Surrogate-model predictions

orthorhombic Ni₂Si (101)/rhombohedral RbTmO₂ (101̄1)
functional: surrogate r2SCAN+rVV10
remark: this method failed a lab check: work of separation
work of separation: 0.72 J m-2

I4/mmm La2O2Te(103) on P4mm BaTiO3(210)
functional: surrogate r2SCAN+rVV10
work of separation: 1.63 J m-2

cubic ThTe (100)/monoclinic Bi₂Se₃O₁₀ (100)
functional: surrogate r2SCAN+rVV10
remark: this method failed a lab check: work of separation
work of separation: 7.27 J m-2

hexagonal La (0001)/hexagonal WC (101̄1)
functional: surrogate r2SCAN+rVV10
work of separation: 3.15 J m-2